- trigonal Ni2Rh2O5 [P321, no. 150], (02-21) surface plane, from the bulk band edges: ML-hybrid DFT (HSE06) E_vac − E_VBM 5.89 eV
- TlAlSiO4 [P63], (10-10) surface, from the bulk band edges: ML-DFT (r2SCAN) E_vac − E_VBM 7.09 eV
- In2PuCl5 [Pnma], (101) surface, from the bulk band edges: ML-hybrid DFT (HSE06) E_vac − E_VBM 6.08 eV
- triclinic C9H10NO9Tb [P-1, no. 2], (10-1) surface plane, from the bulk band edges: ML-DFT (r2SCAN) (remark: 4f levels left out) E_vac − E_VBM 6.45 eV
- monoclinic Ba6As2PN [P2_1/c, no. 14], (001) surface plane, from the bulk band edges: ML-hybrid DFT (HSE06) E_vac − E_VBM 2.44 eV
- triclinic Rb3SiAuF12 [P-1, no. 2], (1-22) surface plane, from the bulk band edges: ML-hybrid DFT (HSE06) E_vac − E_VBM 9.88 eV
- Ca2FeTaO6 [P21/c], (010) surface, from the bulk band edges: ML-hybrid DFT (HSE06) E_vac − E_VBM 7.59 eV
- Cu2WO4 [Pbcn], (110) surface, from the bulk band edges: ML-hybrid DFT (HSE06) E_vac − E_VBM 6.43 eV
- triclinic Sr2Ca2CdO5 [P-1, no. 2], (01-1) surface plane, from the bulk band edges: ML-DFT (r2SCAN) E_vac − E_VBM 4.24 eV
- hexagonal MgO [P6_3mc, no. 186], (11-20) surface plane, from the bulk band edges: ML-DFT (r2SCAN) E_vac − E_VBM 5.97 eV
- rhombohedral NaNdS2 [R-3m, no. 166], (0001) surface plane, from the bulk band edges: ML-hybrid DFT (HSE06) (remark: 4f levels left out) E_vac − E_VBM 4.31 eV
- triclinic MgCrV(PO4)2F2 [P1, no. 1], (11-2) surface plane, from the bulk band edges: ML-r²SCAN+U E_vac − E_VBM 6.75 eV
- Sr2La2O5 [Cmce], (110) surface, from the bulk band edges: ML-hybrid DFT (HSE06) E_vac − E_VBM 4.86 eV
- Ge(PO4)F [P-1], (10-1) surface, from the bulk band edges: ML-r²SCAN+U E_vac − E_VBM 9.89 eV
- Mg4RuPbF12 [P42/mnm], (112) surface, from the bulk band edges: ML-hybrid DFT (HSE06) E_vac − E_VBM 6.33 eV
- Sc2Ti2O7 [C2/m], (111) surface, from the bulk band edges: ML-DFT (r2SCAN) E_vac − E_VBM 7.04 eV
- Lu2O2(SiN2) [P63/mmc], (0001) surface, from the bulk band edges: ML-DFT (r2SCAN) E_vac − E_VBM 5.52 eV
- monoclinic VAsO4 [P2_1/c, no. 14], (011) surface plane, from the bulk band edges: ML-hybrid DFT (HSE06) E_vac − E_VBM 7.93 eV
- triclinic Mg3(HPO4)(SO3)2·H2O [P-1, no. 2], (011) surface plane, from the bulk band edges: ML-hybrid DFT (HSE06) E_vac − E_VBM 8.60 eV
- monoclinic BaTe2F10 [C2/c, no. 15], (11-2) surface plane, from the bulk band edges: ML-r²SCAN+rVV10 E_vac − E_VBM 8.05 eV
- CdTc2O8 [P-3m1], (0001) surface, from the bulk band edges: ML-DFT (r2SCAN) E_vac − E_VBM 9.11 eV
- tetragonal ErAsSe4 [I4_1/amd, no. 141], (100) surface plane, from the bulk band edges: ML-DFT (r2SCAN) (remark: 4f levels left out) E_vac − E_VBM 6.02 eV
- CaO [P63/mmc], (11-20) surface, from the bulk band edges: ML-hybrid DFT (HSE06) E_vac − E_VBM 4.52 eV
- rhombohedral Li8PdO6 [R-3, no. 148], (2-1-16) surface plane, from the bulk band edges: ML-hybrid DFT (HSE06) E_vac − E_VBM 5.41 eV
- triclinic C17H13BrClNO [P-1, no. 2], (010) surface plane, from the bulk band edges: ML-r²SCAN+rVV10 E_vac − E_VBM 5.38 eV
- La2Te4S11 [C2/c], (33-1) surface, from the bulk band edges: ML-hybrid DFT (HSE06) E_vac − E_VBM 5.91 eV
- Sr10HfV2N12 [P21], (001) surface, from the bulk band edges: ML-hybrid DFT (HSE06) E_vac − E_VBM 2.49 eV
- RbNiScF6 [Imma], (100) surface, from the bulk band edges: ML-r²SCAN+U E_vac − E_VBM 7.03 eV
- GeSi2N4 [Pm], (001) surface, from the bulk band edges: ML-DFT (r2SCAN) E_vac − E_VBM 6.87 eV
- orthorhombic CaB2C14 [Cmm2, no. 35], (201) surface plane, from the bulk band edges: ML-hybrid DFT (HSE06) E_vac − E_VBM 4.73 eV
- monoclinic Ga3Te4As2S2 [C2/m, no. 12], (100) surface plane, from the bulk band edges: ML-hybrid DFT (HSE06) E_vac − E_VBM 5.26 eV
- monoclinic SmTiO3Cl [C2/m, no. 12], (100) surface plane, from the bulk band edges: ML-hybrid DFT (HSE06) (remark: 4f levels left out) E_vac − E_VBM 8.64 eV